# Approximate values from a learned model for real and hypothetical materials (not simulated directly)

Zr3Si2AsSe3 in Pmmn, (010) surface by ML-DFT (r2SCAN) => adsorption energy of H by r2SCAN 0.51 eV
cubic Na2KCuF6 in Fm-3m, cubic by ML-r²SCAN+U => shear modulus 24.6 GPa
Ca0.5Pb0.5TiO3/PbTiO3 on SrTiO3(001) by an ML model of a dielectric-dependent hybrid + spin-orbit coupling (remark: this method failed a lab check) => electron barrier from the first layer into the second -0.12 eV
InGeS3 bilayer by ML-r²SCAN+rVV10 (remark: this method failed a lab check) => work of separation 0.247 J/m²